Properties predicted by machine learning for real and hypothetical materials (not simulated directly).

[ML-DFT-r2SCAN] InY (Cmcm), (131) surface: surface energy per unit area = 1.03 J/m2
[ML-DFT-r2SCAN] Zr2VMnGe2 (P-4m2): formation energy from the elements = -0.70 eV per atom
[ML-r2SCAN+rVV10] GaHg2CuS4 (Immm): estimated energy band gap = 0.04 eV
[ML-DFT-r2SCAN] Ag5Mg4Ca (Fm-3m): bare plasma frequency ωpl = 6.93 eV
[ML-DFT-r2SCAN] Ti5PtSi12O36 (C2), (310) surface: surface energy per unit area = 1.17 J/m2
[ML-r2SCAN+D3] amorphous Ge25S35Se40 (remark: a learned potential made the glass): estimated E_gap (excl. tail states) = 2.04 eV
[ML-DFT-r2SCAN] amorphous Sc62Ir33Si5 (remark: a learned potential made the glass; the modulus is about 15% above a fully relaxed glass's): E = 83 GPa
[ML-DFT-r2SCAN] AlNi3Te (C2/m): shear modulus μ = 31.6 GPa
[ML-r2SCAN with HSE06 band edges] Si(110) with a PtSn overlayer, with N segregation (remark: this method failed a lab check): Schottky barrier Φn = 0.69 eV
[ML-DFT-r2SCAN] Te16Ca12.5Si6.5La3O62 glass (remark: a learned potential made the glass): dielectric constant κ (static) = 13.6
[ML-PBE0] HSQ (P321): estimated energy band gap = 8.62 eV
[ML-RPBE] Sn6HfTe8 (P2_1/c), (11-2) surface: S adsorption energy (RPBE) = 0.08 eV
[an ML model of a dielectric-dependent hybrid+SOC] BaSnO3/KTaO3 on SrTiO3(001) (remark: this method failed a lab check): conduction band lineup (second layer measured from the first layer) = 0.27 eV
[ML-DFT-r2SCAN] PdCdCsF6 (Imma): valence-band hole effective mass = 1.77 m₀
[ML-DFT-r2SCAN] BeAs2 (C2/c): estimated energy band gap = 0.67 eV
[ML-DFT-r2SCAN] Ba2MgTi3O9 (P4/mmm), (110) surface: VBM depth below vacuum = 6.20 eV